Rough figures, taken from calculations and perturbed at random

approximate HSE06 run on monoclinic HfO2 (P21/c), Ba on Hf's site next to Ta on Hf's site finished: E(2-/3-) - E_VBM = 5.73 eV
approximate HSE06 run on In2O3 (Ia-3), Ti_{i} migration, bixbyite, q=+4 (remark: In r2SCAN a form with the displaced host atom further from the guest, or the host further rearranged, lies up to 0.2 eV below the lowest compact form) finished: barrier to long-range migration in three dimensions = 1.25 eV
approximate HSE06 run on InP (F-43m), Sn migration by the interstitial mechanism, zinc-blende, charge 0 finished: barrier to long-range migration in three dimensions = 0.72 eV
approximate HSE06 run on cubic diamond (C), sulfur-beryllium pair (S_{C}–Be_{C}) finished: association energy (isolated defects minus complex) for (Be_{C}–S_{C})^{0} from Be_{C}^{2-} + S_{C}^{2+} = 6.38 eV
approximate HSE06 run on zincblende CdTe (F-43m), phosphorus-indium pair (P_{Te}–In_{Cd}) finished: association energy (isolated defects minus complex) for (In_{Cd}–P_{Te})^{0} from In_{Cd}^{1+} + P_{Te}^{1-} = 0.42 eV
approximate HSE06 run on wurtzite AlN (P63mc), C on N's site next to Ca on Al's site finished: association energy (isolated defects minus complex) for (C_{N}–Ca_{Al})^{1-} from C_{N}^{0} + Ca_{Al}^{1-} = 1.02 eV
approximate HSE06 run on rhombohedral LaAlO3 (R-3c), nitrogen-nitrogen pair (N_{O}–N_{O}) finished: association energy (isolated defects minus complex) for (N_{O}–N_{O})^{0} from N_{O}^{0} + N_{O}^{0} = 1.09 eV
approximate HSE06 run on wurtzite GaN (P63mc), Fe on Ga's site next to In on Ga's site finished: association energy (isolated defects minus complex) for (Fe_{Ga}–In_{Ga})^{0} from Fe_{Ga}^{0} + In_{Ga}^{0} = 0.07 eV
approximate HSE06 run on β-Ga2O3, oxygen-oxygen pair (O_{i}–O_{i}) finished: association energy (isolated defects minus complex) for (O_{i}–O_{i})^{2+} from O_{i}^{1+} + O_{i}^{1+} = 0.15 eV
approximate HSE06 run on α-Al2O3, nitrogen-chlorine pair (N_{O}–Cl_{O}) finished: E_CBM - E(1+/0) = 5.71 eV
approximate HSE06 run on Si-I, indium substitutional (In_{Si}) finished: E(0/1-) - E_VBM = 0.03 eV
approximate r²SCAN run on Mo (Im-3m), O_{i} migration, bcc finished: barrier to long-range migration in three dimensions = 0.15 eV
approximate HSE06 run on monoclinic ZrO2, hydrogen-scandium pair (H_{i}–Sc_{Zr}) (remark: the host may rearrange around Sc_Zr(+1)) finished: association energy (isolated defects minus complex) for Fermi level at the host's own trapped hole's level = -0.03 eV
approximate HSE06 run on SnO (P4/nmm), Hf_{i} migration, tetragonal, q=+2 (remark: r2SCAN's barrier changed by +0.37 eV from the smaller supercell to the larger, so it may not be converged in the cell's size; In r2SCAN a form with the displaced host atom further from the guest, or the host further rearranged, lies up to 0.5 eV below the lowest compact form) finished: ΔE_m for migration in the (0 0 1) plane = 2.53 eV
approximate HSE06 run on molybdenite (MoS2) (P6_3/mmc), rhenium-fluorine pair (Re_{Mo}–F_{S}) (remark: the donor level of Re_Mo is probably too deep) finished: association energy (isolated defects minus complex) for neutral defects = 0.69 eV
approximate HSE06 run on alpha-quartz SiO2 (P3221), C on O's site next to interstitial Cu finished: association energy (isolated defects minus complex) for neutral defects = 4.35 eV
approximate HSE06 run on hexagonal La2O3, yttrium-germanium pair (Y_{La}–Ge_{La}) finished: association energy (isolated defects minus complex) for neutral defects = 0.19 eV
approximate HSE06 run on MgO (Fm-3m), N on O's site next to Ti on Mg's site finished: association energy (isolated defects minus complex) for (N_{O}–Ti_{Mg})^{1+} from N_{O}^{1-} + Ti_{Mg}^{2+} = 2.25 eV
approximate HSE06 run on InGaZnO4 (P2/m), F on O's site next to F on O's site, an ordered alloy finished: association energy (isolated defects minus complex) for neutral defects = -0.86 eV
approximate HSE06 run on HfZrO4 (Pc), Sr on Hf's site next to Ta on Hf's site, an ordered alloy (remark: the host may rearrange around Sr_Hf–Ta_Hf(+2); the host may rearrange around Sr_Hf–Ta_Hf(+1)) finished: E(2+/1+) - E_VBM = 0.36 eV
approximate HSE06 run on α-quartz GeO2 (P3121), Hf on Ge's site next to a vacancy of Ge (remark: v_Ge can rearrange into a lower defect) finished: association energy (isolated defects minus complex) for (Hf_{Ge}–V_{Ge})^{1-} from Hf_{Ge}^{0} + V_{Ge}^{1-} = 2.78 eV
approximate HSE06 run on β-Si3N4 (P6_3/m), carbon-carbon pair (C_{N}–C_{N}) finished: association energy (isolated defects minus complex) for E_F at midgap = 0.16 eV
approximate HSE06 run on Cu2O (Pn-3m), Mg on Cu's site next to a vacancy of O (remark: the host may rearrange around Mg_Cu(-1)) finished: association energy (isolated defects minus complex) for (Mg_{Cu}–V_{O})^{1-} from Mg_{Cu}^{1-} + V_{O}^{0} = 0.24 eV
approximate HSE06 run on 4H-SiC (P63mc), Sc on Si's site next to a vacancy of Si (remark: Sc_Si–v_Si(-1) can rearrange into a lower defect; Sc_Si–v_Si can rearrange into a lower defect; v_Si can rearrange into a lower defect) finished: association energy (isolated defects minus complex) for (Sc_{Si}–V_{Si})^{1-} from Sc_{Si}^{1-} + V_{Si}^{0} = 0.04 eV
approximate HSE06 run on zincblende BN, magnesium-carbon pair (Mg_{B}–C_{N}) finished: E(1-/2-) - E_VBM = 4.69 eV
approximate HSE06 run on cubic Y2O3 (Ia-3), Ge on Y's site next to Zr on Y's site finished: association energy (isolated defects minus complex) for (Ge_{Y}–Zr_{Y})^{0} from Ge_{Y}^{1-} + Zr_{Y}^{1+} = 0.42 eV
approximate HSE06 run on diamond-cubic Ge, nitrogen-gallium pair (N_{Ge}–Ga_{Ge}) finished: E(0/1-) - E_VBM = 0.41 eV
approximate r²SCAN run on ZnTe (F-43m), Pt_{i} migration, zinc-blende, q=0 finished: barrier to long-range migration in three dimensions = 1.07 eV
approximate HSE06 run on cassiterite (SnO2), aluminum-aluminum pair (Al_{Sn}–Al_{Sn}) finished: association energy (isolated defects minus complex) for E_F at midgap = -0.38 eV
approximate r²SCAN run on AlAs (F-43m), Li_{i} migration, zinc-blende, q=+1 finished: barrier to long-range migration in three dimensions = 0.68 eV
approximate HSE06 run on 2H-WS2 (P6_3/mmc), vacancy-carbon pair (V_{W}–C_{S}) finished: E(1-/2-) - E_VBM = 1.14 eV